Machine-learning estimates, not calculations

Formula, Theory, Remark, Separation work [J m⁻²]
C2/c Ta6S(100) on P2/c InTaO4(110), ML-estimated r2SCAN+rVV10, this method failed a lab check: work of separation, 2.3